Estimated by a model fitted to DFT

We ran ML-estimated hybrid DFT (HSE06) on Hf migration by the interstitial mechanism in Si3N4 [P63/m] (β-phase, charge +4) and found that its migration barrier is 0.77 eV.

When a Cu–O defect pair (Cu_i–O_Si) in sinoite (disilicon dinitride oxide) is calculated with estimated hybrid DFT (HSE06), the binding energy of the complex ((O_Si–Cu_i)[3-] from O_Si[2-] + Cu_i[-], energy released on pairing) is 3.33 eV.

When Be on Ga's site next to interstitial F in zinc-blende GaAs [F-43m] is calculated with estimated hybrid DFT (HSE06), the binding energy of the complex ((Be_Ga–F_i)[0] from Be_Ga[-] + F_i[+], energy released on pairing) is 0.7 eV.

We ran ML-hybrid DFT (HSE06) on Na on Hf's site next to Ni on Hf's site in monoclinic HfO2 [P21/c] and found that its binding energy of the complex (Fermi level at the host's own trapped hole's level, energy released on pairing) is 0.42 eV.

We ran ML-estimated hybrid DFT (HSE06) on N on C's site next to S on C's site in 3C-SiC [F-43m] and found that its binding energy of the complex (EF = Ev + Eg/2, energy released on pairing) is -0.94 eV.

We ran ML-hybrid DFT (HSE06) on As on Ga's site next to Sc on Ga's site in wurtzite GaN [P63mc] and found that its binding energy of the complex ((As_Ga–Sc_Ga)[0] from As_Ga[0] + Sc_Ga[0], energy released on pairing) is 0.25 eV.

When a Ni–Fe defect pair (Ni_i–Fe_Y) in cubic yttrium(III) oxide is calculated with surrogate hybrid DFT (HSE06), the binding energy of the complex ((Fe_Y–Ni_i)[2+] from Fe_Y[0] + Ni_i[2+], energy released on pairing) is 0.68 eV.

We ran ML-predicted hybrid DFT (HSE06) on a Sc–Ag defect pair (ScZn–AgZn) in ZnO (zinc(II) oxide) (remark: shallow levels aren't counted) and found that its trap level Et − Ev (+/0) is 0.72 eV.

We ran ML-estimated hybrid DFT (HSE06) on a Cl–Nb defect pair (Cl_i–Nb_Ga) in beta-gallia [C2/m] and found that its binding energy of the complex ((Nb_Ga–Cl_i)[-] from Nb_Ga[0] + Cl_i[-], energy released on pairing) is 0.64 eV.

When C on Ge's site next to Sb on Ge's site in diamond-cubic Ge [Fd-3m] is calculated with estimated hybrid DFT (HSE06), the binding energy of the complex (neutral pair from neutral constituents, energy released on pairing) is 0.06 eV.

When an arsenic divacancy (VAs–VAs) in AlAs (aluminium arsenide) is calculated with estimated hybrid DFT (HSE06), the binding energy of the complex (neutral pair from neutral constituents, energy released on pairing) is 1.3 eV.

We ran ML-estimated hybrid DFT (HSE06) on a Sc–F defect pair (ScLa–FO) in rhombohedral lanthanum aluminum oxide and found that its binding energy of the complex ((F_O–Sc_La)[2+] from F_O[+] + Sc_La[+], energy released on pairing) is 0.01 eV.

When Sn on Zr's site next to W on Zr's site in monoclinic ZrO2 [P21/c] is calculated with ML-hybrid DFT (HSE06) (remark: shallow levels aren't counted), the trap depth Ec − Et (+/0) is 1.64 eV.

We ran ML-estimated DFT (r2SCAN) on Ta interstitial migration in AlN (aluminium nitride) (q=+1) and found that its migration barrier is 1.86 eV.

We ran ML-predicted hybrid DFT (HSE06) on a N–C defect pair (N_i–C_i) in rutile stannic oxide [P42/mnm] and found that its binding energy of the complex (neutral pair from neutral constituents, energy released on pairing) is 2.87 eV.

We ran ML-predicted DFT (r2SCAN) on P interstitial migration in GaSb (gallium(III) antimonide) (q=+1) and found that its migration barrier is 0.61 eV.

We ran estimated hybrid DFT (HSE06) on Cd on Hf's site next to Si on Hf's site in HfZrO4 [Pc] (an ordered alloy) (remark: shallow levels aren't counted) and found that its trap level Et − Ev (2-/4-) is 5.29 eV.

When a Fe–B defect pair (FeZn–BGa) in monoclinic InGaZnO4 (indium gallium zinc oxide) [P2/m] (alloy with ordered site occupancy) is calculated with ML-hybrid DFT (HSE06), the binding energy of the complex ((B_Ga–Fe_Zn)[2+] from B_Ga[+] + Fe_Zn[+], energy released on pairing) is 0.04 eV.

We ran estimated hybrid DFT (HSE06) on a P–C defect pair (PSi–CSi) in Si (elemental silicon) (remark: shallow levels aren't counted) and found that its trap level Et − Ev (0/-) is 0.89 eV.

We ran ML-predicted hybrid DFT (HSE06) on Sr on Ti's site next to interstitial Cr in anatase TiO2 [I41/amd] and found that its binding energy of the complex (neutral pair from neutral constituents, energy released on pairing) is 4.22 eV.

When an O–Al defect pair (OP–AlIn) in InP (indium(III) phosphide) is calculated with ML-hybrid DFT (HSE06), the binding energy of the complex ((Al_In–O_P)[+] from Al_In[0] + O_P[+], energy released on pairing) is 0.28 eV.

We ran surrogate hybrid DFT (HSE06) on a Cl–vacancy defect pair (Cl_i–V_As) in CuAu-type InGaAs2 (alloy with ordered site occupancy) and found that its binding energy of the complex ((V_As–Cl_i)[2+] from V_As[+] + Cl_i[+], energy released on pairing) is 1 eV.

We ran surrogate hybrid DFT (HSE06) on In interstitial migration in ZnSe (zinc(II) selenide) (q=+1) and found that its migration barrier is 0.94 eV.

We ran ML-predicted hybrid DFT (HSE06) on Be interstitial migration in zinc-blende boron monoarsenide (q=+2) and found that its migration barrier is 0.97 eV.

We ran surrogate DFT (r2SCAN) on Ge migration by the interstitial mechanism in Al2O3 [C2/m] (θ-phase, charge +2) and found that its migration barrier is 0.9 eV.

We ran ML-predicted hybrid DFT (HSE06) on a Zr–Be defect pair (ZrIn–BeIn) in bixbyite indium sesquioxide [Ia-3] and found that its binding energy of the complex (n-type limit, EF = Ec, energy released on pairing) is 0.52 eV.

We ran ML-estimated hybrid DFT (HSE06) on a Te–Al defect pair (TeO–AlGe) in tetragonal germanium oxide and found that its binding energy of the complex ((Al_Ge–Te_O)[-] from Al_Ge[-] + Te_O[0], energy released on pairing) is 0.09 eV.

We ran surrogate hybrid DFT (HSE06) on interstitial H next to interstitial Li in alpha-quartz SiO2 [P3221] and found that its binding energy of the complex (neutral pair from neutral constituents, energy released on pairing) is 4.66 eV.

We ran ML-predicted hybrid DFT (HSE06) on a Zr–Li defect pair (ZrCu–LiCu) in cuprite (dicopper oxide) (remark: shallow levels aren't counted) and found that its trap level Et − Ev (0/-) is 1.98 eV.

When a F–Sn defect pair (F_i–Sn_C) in diamond (carbon) is calculated with ML-predicted hybrid DFT (HSE06), the binding energy of the complex (neutral pair from neutral constituents, energy released on pairing) is 1.04 eV.

When diffusion of Y-site Sb via Y vacancies in rhombohedral yttrium oxide fluoride (q=-1) is calculated with ML-hybrid DFT (HSE06), the migration barrier is 3.4 eV.

We ran ML-estimated hybrid DFT (HSE06) on a Cr–Cl defect pair (Cr_i–Cl_O) in MgO (magnesia) (remark: shallow levels aren't counted) and found that its trap level Et − Ev (2+/+) is 4.38 eV.